These calculated values have been blurred a little, so none is exact.

The predicted upper bound on the 3D migration barrier for Na migration by the interstitial mechanism in HfO2 (P21/c, monoclinic, charge +1), using approximate r²SCAN, is 2.64 eV.
Approximate r²SCAN puts the upper bound on the 3D migration barrier for vacancy-mediated manganese diffusion on the titanium sublattice in Ti (No. 194, hcp) at about 1.02 eV.
For reference, the approximate r²SCAN upper bound on the 3D migration barrier for titanium diffusing interstitially in GeO2 (No. 136, rutile, 2+ charge state) (remark: At the highest saddle the closed shell isn't the lowest electronic state) is 1.75 eV.
For titanium diffusing interstitially in BeO (No. 186, wurtzite, 2+ charge state, unpaired electrons: 2), the upper bound on the 3D migration barrier at the approximate r²SCAN level of theory is about 1.9 eV.
Based on approximate r²SCAN, the upper bound on the 3D migration barrier for C migration by the vacancy mechanism in SnO2 (P42/mnm, rutile, on O's site, paired with a vacancy of O, charge 0, unpaired electrons: 2) (remark: At the lowest form or the saddle a carrier is only weakly bound, and spreads over much of the supercell) is estimated at 3.0 eV.
For nitrogen diffusing interstitially in SrTiO3 (No. 140, tetragonal, 3+ charge state), approximate r²SCAN gives the upper bound on the 3D migration barrier as about 0.45 eV.
The approximate r²SCAN value of the upper bound on the 3D migration barrier for potassium diffusing interstitially in HfO2 (No. 14, monoclinic, 1+ charge state) is 2.7 eV.
For reference, the approximate r²SCAN upper bound on the 3D migration barrier for palladium diffusing interstitially in SiC (No. 186, 4H, neutral charge state) is about 2.14 eV.
The entry for magnesium diffusing interstitially in TiO2 (No. 136, rutile, 2+ charge state) records the approximate r²SCAN upper bound on the 3D migration barrier as about 0.6 eV.
Going by approximate r²SCAN, the upper bound on the 3D migration barrier for beryllium diffusing interstitially in TiO2 (No. 136, rutile, 2+ charge state) should be about 1.79 eV.
The approximate r²SCAN data give the upper bound on the 3D migration barrier for vacancy-mediated germanium diffusion on the tantalum sublattice in TaN (No. 187, WC-type) as about 4.5 eV.
